Rough figures, taken from calculations and perturbed at random

Compound; Space group; Case; Method; Remark; E(0/-2) − E_VBM [eV]
monoclinic HfO2; P21/c; nearest-neighbor pair of a N_i interstitial and an extra, interstitial hydrogen atom; approximate HSE06; "H_i–N_i(-2) can rearrange into a lower defect; the host may rearrange around H_i–N_i(-2); H_i–N_i can rearrange into a lower defect"; 3.11